| Compound | Symmetry | Functional | Plasma frequency [eV] |
|---|---|---|---|
| SrTe6 | P21/m | ML-r2SCAN+rVV10 | 3.87 |
| Pt7MnGe2 | I4/mmm | ML-r2SCAN meta-GGA | 4.26 |
| tetragonal AgRh2Sr3 | P4/mmm | ML-r2SCAN meta-GGA | 3.95 |
| orthorhombic CuV3Ta3As | Amm2 | ML-r2SCAN meta-GGA | 2.28 |
| BaY2Hf2Pt4S5 | Pmmm | ML-r2SCAN+rVV10 | 2.77 |
| trigonal IrAgTa5S10 | P-3m1 | ML-r2SCAN meta-GGA | 2.32 |
| La3Mg6ZnPd7 | Pmm2 | ML-r2SCAN meta-GGA | 3.61 |
| La6AuTe2 | P-62m | ML-r2SCAN+rVV10 | 2.04 |
| Sr8NiSb2 | C2/m | ML-r2SCAN+rVV10 | 1.42 |
| rhombohedral SnZrHfSe | R-3m | ML-r2SCAN+rVV10 | 3.27 |
| monoclinic AlGa3Rh2Sc2 | Cm | ML-r2SCAN meta-GGA | 4.52 |
| orthorhombic Ag2Ni4In4Sc5La2 | Amm2 | ML-r2SCAN meta-GGA | 2.59 |